At the ML-r2SCAN+rVV10 with HSE06 band edges level, Nb3Pt(110) on a K3AuO(110) substrate (remark: this method failed a lab check) shows a hole barrier of 1.43 eV.

At the ML-HSE06 level, Au_Ba in BaSr4Au2O8 (barium strontium gold oxide) [I4/mmm] (remark: further charges may be stable) shows a transition level below conduction band (0/-1) of 1.51 eV.

At the ML-r2SCAN+U level, EuZr5ScSi2Rh [P3m1] shows a Curie Weiss temperature of 40 K.

At the ML-r²SCAN level, In2PuO4 (indium plutonium oxide) [C2/m] shows an electron mass (along c) of 1.54 m_e.

According to ML-r2SCAN+U, HoTaO3 (holmium tantalum oxide) [Pnma] (absolute temperature 300 K) has a frequency below which heat is carried (90%) of 258 cm-1.

At the ML-r2SCAN+rVV10 level, C30H18Sb10PdSn6 [P-1] shows an estimated least direct gap with spin-orbit coupling of 0.73 eV.

At the ML-r2SCAN+U shifted to the HSE06 gap level, PbMn2Cr4O12 [C2] shows a refractive index at 589 nm of 2.76.

According to ML-r2SCAN+rVV10 shifted to the HSE06 gap, Al7Cd3Te7Se6 [P1] has a Abbe number of 9.8.